1. Pa6NpN12 (space group R-3), Np migration by the vacancy mechanism, charge: 2, path: the easiest: ML-r2SCAN on a learned potential's paths diffusion barrier 3.39 eV
2. 6H-SiC(0001) contacted by lanthanum monosilicide: ML-r2SCAN with HSE06 band edges (remark: this method failed a lab check) n-SBH 0.75 eV